Learned estimates of DFT results (not first-principles results)

ML-r2SCAN+rVV10 run on 1L HfSe2 supported on Mo(111) finished: unrelaxed work of adhesion = 1.67 J/m²
ML-r2SCAN+rVV10 run on 1L Bi2Se3 supported on Sb(0001) finished: unrelaxed work of adhesion = 0.29 J/m²
ML-r2SCAN+rVV10 run on monolayer PdS2 on Bi(0001) finished: unrelaxed work of adhesion = 0.35 J/m²
ML-r2SCAN+rVV10 run on 1L GaTe supported on HfTe2 finished: unrelaxed work of adhesion = 0.23 J/m²
ML-r2SCAN+rVV10 run on 1L SnO supported on graphite finished: unrelaxed work of adhesion = 0.22 J/m²
ML-r2SCAN+rVV10 run on 1L SnO supported on Au(110) finished: unrelaxed work of adhesion = 1.25 J/m²
ML-r2SCAN+rVV10 run on 1L MoSi2N4 supported on Ag(100) finished: unrelaxed work of adhesion = 0.43 J/m²
ML-r2SCAN+rVV10 run on 1L ZrSe2 supported on Nb(110) finished: unrelaxed work of adhesion = 2.16 J/m²
ML-r2SCAN+rVV10 run on 1L MoSi2N4 supported on NbS2 finished: unrelaxed work of adhesion = 0.32 J/m²
ML-r2SCAN+rVV10 run on 1L α-In2Se3 (octahedral In down) supported on Ni(100) finished: unrelaxed work of adhesion = 4.27 J/m²
ML-r2SCAN+rVV10 run on monolayer α-In2Se3 (octahedral In down) on RhTe2 finished: unrelaxed work of adhesion = 0.33 J/m²
ML-r2SCAN+rVV10 run on 1L h-BN supported on ZrN(100) finished: unrelaxed work of adhesion = 0.47 J/m²
ML-r2SCAN+rVV10 run on monolayer PdS2 on CuZn(110) finished: unrelaxed work of adhesion = 1.00 J/m²
ML-r2SCAN+rVV10 run on 1L GeSe supported on Cu(100) finished: unrelaxed work of adhesion = 1.34 J/m²
ML-r2SCAN+rVV10 run on 1L GaTe supported on Cr(100) finished: unrelaxed work of adhesion = 3.29 J/m²
ML-r2SCAN+rVV10 run on 1L PdSe2 supported on Ti(0001) finished: unrelaxed work of adhesion = 5.81 J/m²